Compound, Functional, Result
P-4m2 CdZnTe2(100) [zincblende (110)] on C2/m SrBi2O4(100), ML-r2SCAN+rVV10 with HSE06 band edges, valence band step from SrBi₂O₄ to CdZnTe₂ 1.36 eV
tetragonal BaCu₂O₂(100)/rhombohedral MoS₂(0001) heterointerface, ML-r2SCAN+rVV10 with HSE06 band edges, valence band step from MoS₂ to BaCu₂O₂ 0.27 eV
cubic ZnTe(110)/cubic TlBr(100) heterointerface, ML-r2SCAN+rVV10 with HSE06 band edges, valence band step from TlBr to ZnTe -0.01 eV
F-43m GaP(111)A on F-43m CdS(111)A, ML-r2SCAN+rVV10 with HSE06 band edges, valence band step from CdS to GaP 0.92 eV
"cubic CdS(110)/orthorhombic Ca₂SnO₄(101) heterointerface, coincidence cell 2", ML-r2SCAN+rVV10 with HSE06 band edges, valence band step from Ca₂SnO₄ to CdS 1.01 eV
R-3 ZnPdF6(01-12) on Fd-3m Lu2Sn2O7(110), ML-r2SCAN+rVV10 with HSE06 band edges, valence band step from Lu₂Sn₂O₇ to ZnPdF₆ -2.09 eV
tetragonal Sr₄P₂O(101)/cubic AlAs(110) heterointerface, ML-r2SCAN+rVV10 with HSE06 band edges, valence band step from AlAs to Sr₄P₂O 0.44 eV
Pa-3 PtAs2(100) on P6322 BaAl2O4(0001), ML-r2SCAN+rVV10 with HSE06 band edges, valence band step from BaAl₂O₄ to PtAs₂ 2.84 eV
cubic BaF₂(111)/cubic Mg₃NF₃(100) heterointerface, ML-r2SCAN+rVV10 with HSE06 band edges, valence band step from Mg₃NF₃ to BaF₂ -3.99 eV
"cubic Li₂AgSb(110)/tetragonal SnO₂(110) heterointerface, coincidence cell 3", ML-r2SCAN+rVV10 with HSE06 band edges, valence band step from SnO₂ to Li₂AgSb 3.84 eV
orthorhombic MgB₇(011)/tetragonal Sr₄As₂O(101) heterointerface, ML-r2SCAN+rVV10 with HSE06 band edges, valence band step from Sr₄As₂O to MgB₇ 0.02 eV
tetragonal AgGaS₂(101)/loellingite FeAs₂(010) heterointerface, ML-r2SCAN+rVV10 with HSE06 band edges, valence band step from FeAs₂ to AgGaS₂ -0.34 eV
orthorhombic CaCl₂(110)/tetragonal HgCdTe₂(100) [zincblende (110)] heterointerface, ML-r2SCAN+rVV10 with HSE06 band edges, valence band step from HgCdTe₂ to CaCl₂ -3.19 eV
rhombohedral KLaO₂(10-14)/tetragonal PdS(001) heterointerface, ML-r2SCAN+rVV10 with HSE06 band edges, valence band step from PdS to KLaO₂ -0.85 eV
orthorhombic PtF₄(100)/cubic CoAl₂O₄(100) heterointerface, ML-r2SCAN+rVV10 with HSE06 band edges, valence band step from CoAl₂O₄ to PtF₄ -0.32 eV
Pm-3m Sr3BiN(110) on P-3m1 Ge2Sb2Te5(0001), ML-r2SCAN+rVV10 with HSE06 band edges, valence band step from Ge₂Sb₂Te₅ to Sr₃BiN 0.52 eV